Surrogate-model predictions

At the ML-predicted HSE06 level, the O_i–Na_B pair in c-BN (remark: shallow levels aren't counted) shows a charge-state transition level (1−/0) referenced to the VBM of 1.81 eV.